# Approximate values from a learned model (not calculations)

[ML-r2SCAN] La-Pd-Ag compound La2Pd2Ag (P4/mbm, no. 127): enthalpy of formation = -0.72 eV atom⁻¹